Q: What does ML-r2SCAN+U give for NiAl3ScHfK2O10 (space group P-1)?
A: The estimated E_gap is 4.04 eV.